- PdBr$_{2}$ (R-3): ML-DFT-r2SCAN electron effective mass 1.82 m_e
- Ca$_{2}$ZnGe$_{2}$O$_{7}$ (P-42$_{1}$m): ML-DFT-r2SCAN formation energy -2.36 eV/atom
- ZnC$_{4}$Ca$_{2}$Se$_{4}$·2H$_{2}$O (P2$_{1}$/c): ML-DFT-HSE06 estimated band gap 3.85 eV
- Ta$_{2}$Mn(100) surface (Pnma): ML-DFT-r2SCAN surface energy 3.14 J/m2
- Sc$_{4}$Al$_{6}$MoN$_{12}$ (P321): ML-DFT-HSE06 electronic permittivity 6.10
- La$_{3}$Al$_{2}$FeO$_{9}$ (P-1): ML-DFT-HSE06 formation energy -3.21 eV/atom
- BeZnTeSe (R3m): ML-r2SCAN+rVV10 formation energy -0.65 eV/atom
- Mg$_{3}$Zr$_{12}$Co$_{4}$Pb$_{3}$N$_{4}$(20-21) surface (P6$_{3}$/mmc): ML-DFT-r2SCAN work function 3.67 eV
- chalcopyrite-ordered InGaAs$_{2}$(102) surface: ML-DFT-r2SCAN surface energy 0.64 J/m2
- Hg$_{3}$TeS$_{2}$(021) surface (Cc): ML-RPBE adsorption energy of H by RPBE 0.59 eV
- YMgPt$_{2}$(113) surface (P4/mmm): ML-DFT-r2SCAN adsorption energy of O by r2SCAN -1.22 eV
- Zr$_{9}$Ni$_{2}$P$_{4}$(201) surface (P4/mbm): ML-DFT-r2SCAN surface energy 1.87 J/m2
- AlVF$_{6}$ (P-1): ML-r2SCAN+U electron effective mass 19.0 m_e
- MgPt$_{2}$Zn$_{3}$ (P6/mmm): ML-DFT-r2SCAN plasma frequency 6.09 eV
- BaMnF$_{4}$(112) surface (I4$_{1}$/a), from the bulk band edges: ML-DFT-HSE06 ionization potential 6.91 eV
- Mg$_{2}$As$_{2}$O$_{7}$ (P-1), arsenic interstitial ($\mathrm{As_{i}}$), growth conditions giving the lowest defect formation energy: ML-r2SCAN with HSE06 band edges (remark: further charges may be stable) formation energy with Fermi level in mid gap 4.04 eV
- BiCuTe$_{2}$ (P2/m): ML-r2SCAN and r2SCAN+rVV10 electronic permittivity 23.3
- In0.6875Ga0.3125As0.5625Sb0.4375/Al0.625Ga0.375Sb on Al0.5625Ga0.4375Sb(001): ML-HSE06 + spin-orbit coupling (remark: this method failed a lab check) hole barrier from the first layer into the second 0.02 eV
- Fe$_{3}$Ni$_{4}$Sb$_{4}$ (P-43m): ML-DFT-r2SCAN estimated band gap 0.00 eV
- HgCdTeSe (P212121): ML-r2SCAN+rVV10 electron effective mass 0.058 m_e
- cubic HfN(100) contact to monoclinic Y$_{2}$SiO$_{5}$(20-1): ML-r2SCAN+rVV10 with HSE06 band edges (remark: this method failed a lab check) electron barrier 1.28 eV
- MgMn$_{5}$P$_{3}$ (Cmcm): ML-DFT-r2SCAN shear modulus 56 GPa
- a-Sc$_{0.6}$Si$_{0.4}$O$_{1.7}$ gate dielectric on GaAs: ML-r2SCAN with hybrid band edges (remark: a learned potential made the glass; this method failed a lab check) electron barrier 2.68 eV
- glassy ZnO–Na$_{2}$O (84.4 mol% ZnO, 15.6 mol% Na$_{2}$O): ML-r2SCAN+rVV10 (remark: a learned potential made the glass) density 4.76 g/cm³